Surrogate-model predictions

Compound & Functional & Work of separation [J/m²] \\
\hline
W$_5$Si$_3$(100) on top of TaO$_2$(100) & surrogate r²SCAN+rVV10 & 1.57 \\